Machine-learning estimates, not calculations

ML-estimated r2SCAN+rVV10 gives Sn₂S₃ (001) [Pnma] on a Li₂PdO₂ (001) [Immm] substrate a work of separation of 0.45 J/m².

ML-estimated r2SCAN+rVV10 predicts that Fm-3m ThO2(111) on P42/mnm MgSb2O6(001) has a work of separation of 1.57 J/m².

ML-estimated r2SCAN+rVV10 predicts that La (100) [Fm3̄m] on a TaRuSb (100) [F4̄3m] substrate (remark: this method failed a lab check: work of separation) has a work of separation of 2.54 J/m².

ML-estimated r2SCAN+rVV10 predicts that the CuAu (101)/rock salt-structured CaO (001) interface (remark: this method failed a lab check: a work of adhesion's change between two substrates) has a work of separation of 0.88 J/m².

ML-estimated r2SCAN+rVV10 predicts that Cmcm InPO4(011) on Pmc21 AlGaN2(100) [wurtzite (11-20)] has a work of separation of 1.5 J/m².

ML-estimated r2SCAN+rVV10 gives TaNi₃ (001) [Pmmn] on a Cu₃Ge (001) [Pmmn] substrate a work of separation of 4.01 J/m².

ML-estimated r2SCAN+rVV10 predicts that PdGa (111) [P2₁3] on a Hf₂N₂S (0001) [P3̄m1] substrate (remark: this method failed a lab check: work of separation) has a work of separation of 1.65 J/m².

ML-estimated r2SCAN+rVV10 gives Cu(001) on LaAlO3(11−20) (rhombohedral perovskite structure) (remark: this method failed a lab check: a work of adhesion's change between two substrates) a work of separation of 1.19 J/m².

ML-estimated r2SCAN+rVV10 gives Ni₃C (011̄2) [R3̄c] on a Ca₂SiO₄ (110) [Pnma] substrate (remark: this method failed a lab check: work of separation) a work of separation of 0.72 J/m².

ML-estimated r2SCAN+rVV10 predicts that Fm-3m Cu(100) on P21/c Ag2SiS3(001) (remark: this method failed a lab check: work of separation) has a work of separation of 1.28 J/m².

ML-estimated r2SCAN+rVV10 predicts that NiB (111) [Cmcm] on a TiAl (110) [P4/mmm] substrate has a work of separation of 3.6 J/m².

ML-estimated r2SCAN+rVV10 predicts that TiSe₂ (0001) [P3̄m1] on a PtO₂ (010) [Pnnm] substrate (remark: this method failed a lab check: work of separation) has a work of separation of 0.36 J/m².

ML-estimated r2SCAN+rVV10 gives TaN (101̄0) [P6̄2m] on a BaMoO₃ (111) [Pm3̄m] substrate a work of separation of 4.53 J/m².

ML-estimated r2SCAN+rVV10 predicts that TiAl(101) on Li2SiO3(100) (lithium metasilicate structure) (remark: this method failed a lab check: a work of adhesion's change between two substrates) has a work of separation of 0.64 J/m².

ML-estimated r2SCAN+rVV10 predicts that P63/mmc InGaO3(0001) on Pnma Mg2SiO4(100) has a work of separation of 1.13 J/m².

ML-estimated r2SCAN+rVV10 gives Nb₅Te₄ (110) [I4/m] on a MgF₂ (100) [P4₂/mnm] substrate (remark: this method failed a lab check: work of separation) a work of separation of 0.35 J/m².

ML-estimated r2SCAN+rVV10 predicts that ZrSi₂ (001) [Cmcm] on a Nb₃Sn (100) [Pm3̄n] substrate has a work of separation of 3.23 J/m².

ML-estimated r2SCAN+rVV10 predicts that P42/n Nb3Si(100) on Pnma Co2Si(001) has a work of separation of 4.2 J/m².

ML-estimated r2SCAN+rVV10 predicts that YPt₃ (110) [Pm3̄m] on a MoP (101̄0) [P6̄m2] substrate has a work of separation of 3.68 J/m².

ML-estimated r2SCAN+rVV10 predicts that R-3m Pt3Te4(0001) on Pm-3m AuZn(111) has a work of separation of 1 J/m².

ML-estimated r2SCAN+rVV10 predicts that TmMg (110) [Pm3̄m] on a Lu (0001) [P6₃/mmc] substrate has a work of separation of 2.39 J/m².

ML-estimated r2SCAN+rVV10 predicts that SrMg (110) [Pm3̄m] on a SrS (100) [Fm3̄m] substrate (remark: this method failed a lab check: work of separation) has a work of separation of 0.47 J/m².

ML-estimated r2SCAN+rVV10 predicts that MgAu (100) [Pm3̄m] on an Al (110) [Fm3̄m] substrate has a work of separation of 2.34 J/m².

ML-estimated r2SCAN+rVV10 gives P6/mmm YSi2(10-10) on Pm-3m HoTl(110) a work of separation of 1.86 J/m².

ML-estimated r2SCAN+rVV10 predicts that PbS (111) [Fm3̄m] on an Ag₂BaGeS₄ (110) [I4̄2m] substrate has a work of separation of 0.72 J/m².

ML-estimated r2SCAN+rVV10 predicts that Pm-3m ScAl3(110) on F-43m CdTe(110) (remark: this method failed a lab check: work of separation) has a work of separation of 1.11 J/m².

ML-estimated r2SCAN+rVV10 gives Ta₃B₂ (100) [P4/mbm] on an AlN (101̄0) [P6₃mc] substrate (remark: this method failed a lab check: work of separation) a work of separation of 2.51 J/m².

ML-estimated r2SCAN+rVV10 gives Pt (110) [Fm3̄m] on a Zn (0001) [P6₃/mmc] substrate a work of separation of 4.12 J/m².

ML-estimated r2SCAN+rVV10 gives Pnma Co2Si(101) on P3121 Se(10-10) (remark: this method failed a lab check: work of separation) a work of separation of 2.53 J/m².

ML-estimated r2SCAN+rVV10 gives Im-3m Mo(111) on P21/m PbTi3O7(001) (remark: this method failed a lab check: work of separation) a work of separation of 2.28 J/m².

ML-estimated r2SCAN+rVV10 predicts that NbTe₄ (111) [P4/mcc] on a HfS₂ (0001) [P3̄m1] substrate (remark: this method failed a lab check: work of separation) has a work of separation of 0.21 J/m².

ML-estimated r2SCAN+rVV10 gives AgMg(110) on LaAlO3(11−20) (rhombohedral perovskite structure) (remark: this method failed a lab check: a work of adhesion's change between two substrates) a work of separation of 1.3 J/m².